Output of a DFT surrogate for materials that may not exist (not simulated directly):

Calculations on Ac6 S2 Se3 Sn1 (space group C2/m, no. 12) with ML-r2SCAN+rVV10 yield a maximum ρλ over the transport axes of 32.4 ×10⁻¹⁶ Ω m².

Calculations on Ag1 Al2 Y1 (space group Cmcm, no. 63) with ML-r2SCAN yield a maximum ρλ over the transport axes of 22.3 ×10⁻¹⁶ Ω m².

With ML-r2SCAN, we obtain for Mg2 Ni3 Sn1 (space group P6_3/mmc, no. 194) a maximum ρλ over the transport axes of 23.7 ×10⁻¹⁶ Ω m².

Calculations on Mg3InCo (space group P21/m) with ML-r2SCAN yield a maximum ρλ over the transport axes of 34.0 ×10⁻¹⁶ Ω m².

With ML-r2SCAN+rVV10, we obtain for Ag1 Ru1 Se4 Sn2 (space group Fmm2, no. 42) a maximum ρλ over the transport axes of 88 ×10⁻¹⁶ Ω m².

With ML-r2SCAN, we obtain for Sm2Co3Ge5 (space group Ibam) a maximum ρλ over the transport axes of 30.0 ×10⁻¹⁶ Ω m².

With ML-r2SCAN, we obtain for Al1 Rh5 Y1 (space group P4/mmm, no. 123) a maximum ρλ over the transport axes of 12.8 ×10⁻¹⁶ Ω m².

Calculations on Ca4MnTi3Ni8 (space group R-3m) with ML-r2SCAN yield a maximum ρλ over the transport axes of 31.3 ×10⁻¹⁶ Ω m².